Estimated by a model fitted to DFT

{"compound": "alpha-Al2O3", "space_group": "R-3c", "system": "Nb on Al's site next to interstitial Mn", "method": "ML-HSE06", "remark": "shallow levels aren't counted", "-1/-2 level below the conduction band minimum [eV]": 0.56}
{"compound": "4H-SiC", "system": "I_C-K_C pair", "method": "estimated HSE06", "neutral complex dissociation energy [eV]": 4.24}
{"compound": "HfO2", "space_group": "Pca21", "system": "Si on the O sublattice and interstitial Na side by side", "method": "estimated HSE06", "E_B (neutral) [eV]": 2.89}